At the ML-r²SCAN level, the (100) surface of Nb-Ag compound NbAg$_{3}$ in Pmmn shows an azimuthally averaged tensile surface stress of 1.65 N/m.

According to ML-r²SCAN, a neutral Pd vacancy (V$_{\mathrm{Pd}}$) in palladium antimonide (PdSb$_{3}$) in Im-3 (Pd-rich) has a defect formation energy (no ionic relaxation) of 2.14 eV.